Machine-learning estimates for real and hypothetical materials

With ML-DFT (r2SCAN), we obtain for the (10-10) surface of SrCo3Ga2 (P6/mmm) a surface energy of 1.20 J/m2.